Surrogate-model predictions

Formula & Functional & Remark & Interfacial work of separation [J/m^2] \\
\hline
P4mm PbTiO3(100) on Fm-3m CsF(100) & ML-predicted r2SCAN+rVV10 & - & 0.59 \\
Fm-3m ThGe(100) on Pnma Pt2Ge3(100) & ML-predicted r2SCAN+rVV10 & - & 2.49 \\
Y(0001)/Sr-terminated SrHfO3(101) & ML-predicted r2SCAN+rVV10 & this method failed a lab check: a work of adhesion's change between two substrates & 1.4 \\
P63/mmc Zr2InN(0001) on Fm-3m ZrC(100) & ML-predicted r2SCAN+rVV10 & - & 3.33 \\
film of hexagonal PtSb(10-11) on rutile RuO2(100) & ML-predicted r2SCAN+rVV10 & - & 1.35 \\
film of bcc Mo(110) on cubic Fe3O4(100) & ML-predicted r2SCAN+rVV10 & - & 3.27 \\
film of cubic FeNi3(111) on CsCl-type NdZn(100) & ML-predicted r2SCAN+rVV10 & - & 3.26 \\
I-42d CuGaSe2(110) on R-3m KErS2(0001) & ML-predicted r2SCAN+rVV10 & - & 0.25 \\
Pb(111)/B-terminated YB2(0001) & ML-predicted r2SCAN+rVV10 & this method has passed no lab check, and failed one on pairs that react & 2.25 \\
Pm-3m ZrIr3(100) on P63/mmc Os(10-11) & ML-predicted r2SCAN+rVV10 & - & 6.03 \\
film of fcc Pt(111) on trigonal Ni2In3(0001) & ML-predicted r2SCAN+rVV10 & - & 3.22 \\
film of B2 YAg(100) on orthorhombic CsPbBr3(010) & ML-predicted r2SCAN+rVV10 & this method failed a lab check: work of separation & 1.78 \\
film of cubic Ir(100) on hcp Lu(0001) & ML-predicted r2SCAN+rVV10 & - & 5.74 \\
Fm-3m ZrN(100) on Pm-3m ScRh3(110) & ML-predicted r2SCAN+rVV10 & - & 3.2 \\
film of cubic TiN(100) on C49 ZrSi2(021) & ML-predicted r2SCAN+rVV10 & - & 1.53 \\
film of hexagonal NbAu2(11-20) on monoclinic CuAl(10-1) & ML-predicted r2SCAN+rVV10 & - & 3.14 \\
film of hexagonal ScB2(10-11) on cubic LaAlO3(110) & ML-predicted r2SCAN+rVV10 & this method failed a lab check: work of separation & 1.99 \\
film of cubic TmAu(110) on orthorhombic BaTiO3(010) & ML-predicted r2SCAN+rVV10 & this method failed a lab check: work of separation & 1.83 \\
Li(110)/Pd-terminated PdCoO2(0001) & ML-predicted r2SCAN+rVV10 & this method has passed no lab check, and failed one on pairs that react & 3.11 \\
CoAl(110)/VC(001) & ML-predicted r2SCAN+rVV10 & this method has passed no lab check, and failed one on pairs that react & 2.79 \\
film of C15 YRh2(110) on cubic RuAl(110) & ML-predicted r2SCAN+rVV10 & - & 4 \\
film of orthorhombic V2MoO8(010) on double perovskite Ca3WO6(010) & ML-predicted r2SCAN+rVV10 & - & 1.76 \\
film of orthorhombic Cu3Sn(021) on TiSi2(001) (Cmcm) & ML-predicted r2SCAN+rVV10 & - & 2.31 \\
Pm-3m NiAl(110) on Pm-3m ThTe(110) & ML-predicted r2SCAN+rVV10 & - & 2.13 \\